# Predictions of a model fitted to DFT for materials that may not exist

With ML-r2SCAN with HSE06 band edges, we obtain for Ti substituting for Bi in Y₃BiO₇ [P1̄] (remark: further charges may be stable) a transition level above valence band (0/-1) of 0.96 eV.
With ML-r2SCAN with HSE06 band edges, we obtain for Sb substituting for Ge in Sr₂ZnGe₂O₇ [P4̄2₁m] (remark: further charges may be stable) a transition level above valence band (0/-1) of 3.59 eV.